Surrogate-model predictions for materials that may not exist (not first-principles results).

Calculations on the Sr2Ta2O7(010)/Ga2Se3(010) heterojunction, coincidence cell 2 with ML-r²SCAN+rVV10 with HSE06 band edges yield a valence band offset Ev(film) − Ev(substrate) of -2.84 eV.

With ML-r²SCAN, we obtain for La13Ga2 in #2 a Drude plasma energy ħΩ_p of 1.72 eV.

Calculations on glassy titanium-arsenic-tellurium-selenium (34 at.% Ti, 18 at.% As, 16 at.% Te and 32 at.% Se) with ML-r²SCAN (remark: a learned potential made the glass) yield a low-frequency dielectric constant of 22.7.

Calculations on Cu3PSe4(010)/PtSe2(0001) with ML-r²SCAN+rVV10 (remark: this method failed a lab check) yield a work of separation W_sep of 0.35 J m-2.

Calculations on a (21-31)-oriented surface of Ce2PtRh3 in #166 with ML-r²SCAN yield an E_vac − EF of 3.19 eV.

Calculations on the GaP(110)/fergusonite YVO4(010) heterojunction with ML-r²SCAN+rVV10 with HSE06 band edges yield a valence band offset Ev(film) − Ev(substrate) of 3.23 eV.

With ML-r²SCAN+rVV10, we obtain for Ba2AlInSe5 in #36 a modulus of elasticity in shear of 19.1 GPa.

With ML-GGA-PBEsol, we obtain for a (0001)-oriented surface of TlB3O2 in #164 an IP of 4.43 eV.